formula  space group  functional  crystal density [g/cm3]
Hg2Ag2GeO5  #7  ML-r²SCAN+rVV10  8.54